Approximate values: calculated results with some random noise added.

With approximate DFT-HSE06, the binding energy (positive if they attract) (Fermi level at the host's own trapped hole's level) for the Hf-Zr pair (Hf(In)–Zr(In)) in bixbyite In₂O₃ is about -0.57 eV.
With exchange and correlation described by approximate DFT-HSE06, the binding energy (positive if they attract) (Ga_Si(-1) + Ga_Si(-1) + h⁺ → Ga_Si–Ga_Si(-1)) for the Ga-Ga pair (Ga(Si)–Ga(Si)) in c-Si is 0.20 eV.
At the approximate DFT-HSE06 level, the binding energy (positive if they attract) (Cl_O(0) + Nb_Zr(-1) → Cl_O–Nb_Zr(-1)) for the Cl-Nb pair (Cl(O)–Nb(Zr)) in monoclinic ZrO₂ (P2₁/c, No. 14) is about 0.77 eV.
Note on Nb on Hf's site next to a vacancy of Hf in monoclinic HfO2 (P21/c) (remark: Nb_Hf–v_Hf(-4) may not be converged; Nb_Hf–v_Hf can rearrange into a lower defect; v_Hf(-4) may not be converged): binding energy (positive if they attract) (Fermi level at the conduction band's bottom) with approximate DFT-HSE06 is -0.80 eV.
The table lists the approximate DFT-HSE06 binding energy (positive if they attract) (Fermi level at the conduction band's bottom) for the Te-Zn pair (Te(Sb)–Zn(Ga)) in GaSb-I as about 0.62 eV.
With exchange and correlation described by approximate DFT-HSE06, the binding energy (positive if they attract) (Fermi level at the conduction band's bottom) for the Al-Si pair (Al(C)–Si(C)) in C (Fd3̄m, No. 227) is about -3.2 eV.
Question: For the C-Cl pair (C(O)–Cl(O)) in alpha-Al₂O₃ (R3̄c, No. 167) (remark: C_O–Cl_O(+5) may not be converged; the host may rearrange around C_O–Cl_O(+5); C_O(+4) may not be converged), what is the binding energy (positive if they attract) (C_O(+4) + Cl_O(+1) → C_O–Cl_O(+5)) in approximate DFT-HSE06? Answer: -0.80 eV.
With approximate DFT-r2SCAN, the binding energy (positive if they attract) (Mo_W(0) + H_i(+1) → Mo_W–H_i(+1)) for the Mo-H pair (Mo(W)–Hᵢ) in 2H-WS₂ is about -0.1 eV.
Question: For the Al-Li pair (Al(Si)–Liᵢ) in α-quartz SiO₂ (P3₂21, No. 154), what is the binding energy (positive if they attract) (Al_Si(-1) + Li_i(+1) → Al_Si–Li_i(0)) in approximate DFT-HSE06? Answer: 1.72 eV.
Checked the approximate DFT-HSE06 binding energy (positive if they attract) (Be_Ga(0) + v_Ga(+1) → Be_Ga–v_Ga(+1)) for Be on Ga's site next to a vacancy of Ga in beta-Ga2O3 (C2/m) (remark: Be_Ga–v_Ga(+1) can rearrange into a lower defect; a lower state of Be_Ga–v_Ga(+1) may be missing; Be_Ga–v_Ga can rearrange into a lower defect; v_Ga(+1) can rearrange into a lower defect; the host may rearrange around v_Ga(+1); v_Ga can rearrange into a lower defect) and got about 0.5 eV.
Evaluating the binding energy (positive if they attract) (v_O(-2) + v_O(-2) → v_O–v_O(-4)) for the vacancy-vacancy pair (V(O)–V(O)) in HfZrO₄ (Pc, No. 7, compositionally ordered alloy) with approximate DFT-r2SCAN gives -0.01 eV.
If approximate DFT-r2SCAN is used for the N-H pair (N(O)–Hᵢ) in ferroelectric orthorhombic HfO₂ (remark: the host may rearrange around N_O–H_i(+6); N_O–H_i(+6) may not be converged; the host may rearrange around N_O(+5); N_O(+5) may not be converged), the resulting binding energy (positive if they attract) (N_O(+5) + H_i(+1) → N_O–H_i(+6)) is about -0.7 eV.
Our approximate DFT-r2SCAN estimate of the binding energy (positive if they attract) (Sc_Ga(0) + Ga_i(+3) → Sc_Ga–Ga_i(+3)) for the Sc-Ga pair (Sc(Ga)–Gaᵢ) in hexagonal GaN (remark: Sc_Ga–Ga_i(+3) has rearranged away from the named sites) is 1.74 eV.
What does approximate DFT-r2SCAN give for the binding energy (positive if they attract) (N_O(+4) + Zr_Sc(+1) → N_O–Zr_Sc(+5)) of N on O's site next to Zr on Sc's site in cubic Sc2O3 (Ia-3) (remark: N_O–Zr_Sc(+5) has rearranged away from the named sites; N_O–Zr_Sc(+5) may not be converged)? -1.05 eV.
Using approximate DFT-r2SCAN, we find that the binding energy (positive if they attract) (Cl_Se(+1) + v_Se(-1) → Cl_Se–v_Se(0)) for the Cl-vacancy pair (Cl(Se)–V(Se)) in 2H-WSe₂ is about 0.84 eV.
Method: approximate DFT-HSE06; property: binding energy (positive if they attract) (F_O(-1) + N_O(-1) → F_O–N_O(-2)); structure: the F-N pair (F(O)–N(O)) in ZrSiO₄ (I4₁/amd, No. 141) (remark: the host may rearrange around F_O–N_O(-2); the host may rearrange around F_O(-1)); value: about -0.02 eV.
